lead sulfide (Fm-3m), N_S, in the growth that favours it most by ML-r2SCAN+rVV10 with HSE06 band edges (remark: further charges may be stable) -> formation energy with Fermi level in mid gap 2.8 eV
Co4Mg2Ni3Sn3 (P63/mmc) by ML-r2SCAN -> phonon-limited resistivity at 300 K 36 μΩ cm
AmBCuO9Ra2Sc (P-1) by ML-r2SCAN (remark: without LO-TO splitting) -> top optical phonon 1102 cm-1
Imm2 Cu2GeTe3(010) on Pca21 CoAsS(010) by ML-r2SCAN+rVV10 with HSE06 band edges (remark: this method failed a lab check) -> electron barrier 0.8 eV
Pt2Si/GaN(10-10) stack by ML-r2SCAN with HSE06 band edges (remark: this method failed a lab check) -> electron barrier 0.8 eV
amorphous Al49S37La14 oxynitride with 34% N by ML-HSE06 (remark: a learned potential made the glass) -> estimated gap with tail states 4.1 eV
In0.25Ga0.75As/In0.1875Al0.8125As on GaP(001) by ML-HSE06 with spin–orbit coupling (remark: this method failed a lab check) -> electron barrier from the first layer into the second -0.1 eV
Ba3O6RhZn (R-3c) by ML-r2SCAN -> bulk modulus 106 GPa
ammonium sulfate (Pnma) by ML-r2SCAN+rVV10 -> bulk modulus 28 GPa
H18C19N5O8 (P42/nmc) by ML-r2SCAN -> shear modulus 8 GPa
KNa3Sr3Al4H20 (P3) by ML-r2SCAN -> energy of formation -0.4 eV/atom
FrTl2ZnF5 (I4/mcm) by ML-r2SCAN -> energy of formation -2.4 eV/atom
O5SiZnZr (P21/c) by ML-DD-r2SCANH with spin-orbit coupling -> estimated band gap 7.3 eV
Ni2Pt2YZr(10-14) surface (P63/mmc) by an ML model of the study of adsorption in HSE06 (starting from r2SCAN's structures) -> adsorption energy of S by HSE06 -2.7 eV
Pm-3m HfRu(110)/C2/m TaTe2(20-1) by ML-r2SCAN+rVV10 (remark: this method failed a lab check) -> work of separation 1.8 J/m²
Fd-3m MgAl2O4(110) on Fm-3m YSb(100) by ML-r2SCAN+rVV10 (remark: this method failed a lab check) -> work of separation 1.2 J/m²
In0.1875Ga0.8125P–In0.125Al0.1875Ga0.6875As heterointerface, pseudomorphic on GaAs(001) by ML-HSE06 with spin–orbit coupling (remark: this method failed a lab check) -> hole barrier from the first layer into the second -0.3 eV
AsMnRu(011) surface (P1) by ML-RPBE -> adsorption energy of H by RPBE -0.4 eV
I4/m Ti4O5(001) on R-3m AgInO2(01-12) by ML-r2SCAN+rVV10 (remark: this method failed a lab check) -> work of separation 2.1 J/m²
phosphorene monolayer in contact with Ti2CCl2 by ML-r2SCAN+rVV10 with HSE06 band edges (remark: this method failed a lab check) -> electron barrier 0.8 eV
amorphous Ge35Sb6Te59 by an ML model of a learned potential -> density 5.6 g/cm³
CuO6SiW(0001) surface (P312) by ML-r2SCAN -> ionization energy 7.2 eV
LaPt5/diamond(100) stack by ML-r2SCAN -> interface energy 4.2 J/m²
Si0.21875Ge0.75Sn0.03125–Si0.75Ge0.25 heterointerface, pseudomorphic on GaAs(110) by ML-HSE06 with spin–orbit coupling (remark: this method failed a lab check) -> hole barrier from the first layer into the second 0.3 eV
Cl2Pu (P-3m1) by ML-r2SCAN+rVV10 -> energy of formation -2.3 eV/atom
BeCu3Se12Ti4 (Im-3) by ML-PBEsol -> bulk modulus 82 GPa
Be3Ga2RuSi2 (P4/mmm) by ML-r2SCAN -> estimated band gap 0.0 eV
NiAl(110) on OsO2(101) (rutile structure) by ML-r2SCAN+rVV10 (remark: this method failed a lab check) -> work of separation 2.6 J/m²
I4/mmm Cs2HgO2(001) on Pm-3m KHgF3(100) by ML-r2SCAN+rVV10 (remark: this method failed a lab check) -> work of separation 0.9 J/m²
Ni5Ga3/CdS(000-1) stack by ML-r2SCAN -> interface energy 0.9 J/m²
GaTe monolayer in contact with Ta(110) by ML-r2SCAN+rVV10 -> unrelaxed work of separation 1.6 J/m²
MoTe2 monolayer in contact with Ag(110) by ML-r2SCAN+rVV10 with HSE06 band edges (remark: this method failed a lab check) -> electron barrier 0.4 eV